Compound	Space group	Functional	Static dielectric constant
silicon nitride (Si3N4)	No. 161	ML-r2SCAN	7.7
Nb2Sn2O7	No. 2	ML-PBEsol	41.1
In7BN8	No. 8	ML-r2SCAN	15.6
YPaIn2Te4S3	P-1	ML-r2SCANh	13.6
VMoO5(OH)	No. 2	ML-r2SCAN+U and HSE06	13.9
ZnMo2O7	P21	ML-r2SCAN	6.7
Ti5VGeP3O18	No. 134	ML-HSEsol	14.5
MgCd4Se5	P3m1	ML-r2SCAN	9.1
NiScGaO4	Imma	ML-r2SCAN+U and HSE06	11.5
calcium bromide (CaBr2)	No. 62	ML-r2SCAN and r2SCAN+rVV10	6.50
BaSnO2S	No. 99	ML-r2SCAN	13.2
Mg3CdSe2S2	No. 35	ML-r2SCAN+rVV10	7.0
Mg2ZnGe3As3P3	No. 3	ML-r2SCAN	12.0
Zr2NiRuBi2	No. 122	ML-r2SCAN	29.6
CsAgF6	No. 148	ML-r2SCAN and HSE06	5.06
HfOSe	P213	ML-r2SCAN	17.2
FeInMoO6	No. 102	ML-r2SCAN+U and HSE06	47.5
Ge3O3N2	No. 8	ML-r2SCAN	9.6
MgYGaO4	No. 62	ML-r2SCAN	11.5
Tb(OH)2Br	No. 11	ML-r2SCAN	9.7
Rb4Mn2C3Br16	No. 10	ML-r2SCAN+U+rVV10 and HSE06	6.32
Au2PbO3	Pmmn	ML-r2SCAN+U+rVV10	13.4
HgBe3S4	C2	ML-HSEsol	9.5
CaS3O9	No. 9	ML-r2SCAN+U and HSE06	4.88